# Output of a DFT surrogate for known or invented materials (not first-principles results)

Formula	Space group	Functional	m<sub>e</sub>* [m0]
triclinic Li<sub>3</sub>MoNaO<sub>5</sub>	P-1, #2	ML-r2SCAN	7.9
monoclinic GdRb<sub>2</sub>Te<sub>4</sub>Y	C2/m, #12	ML-r2SCAN+rVV10	0.61
monoclinic FH<sub>9</sub>INOS<sub>13</sub>	Cc, #9	ML-r2SCAN+rVV10	5.2
tetragonal Cr<sub>2</sub>O<sub>8</sub>PaSr	I-4m2, #119	ML-r2SCAN+U	3.7
orthorhombic AsCaPSn	I2<sub>1</sub>2<sub>1</sub>2<sub>1</sub>, #24	ML-r2SCAN+rVV10	0.35
monoclinic dithallium trisulfide	Cc, #9	ML-r2SCAN	0.39
monoclinic F<sub>2</sub>FrTl	P2<sub>1</sub>/m, #11	ML-r2SCAN	0.55
rhombohedral GaS<sub>3</sub>Y	R-3, #148	ML-r2SCAN	0.71
LiInP2O7	C2	ML-r2SCAN	0.53
cubic strontium monoselenide	Fm-3m, #225	ML-r2SCAN+rVV10	0.38
triclinic H<sub>17</sub>NO<sub>2</sub>Si<sub>19</sub>	P-1, #2	ML-r2SCAN+rVV10	1.85
monoclinic CdS<sub>2</sub>	C2/m, #12	ML-r2SCAN	0.36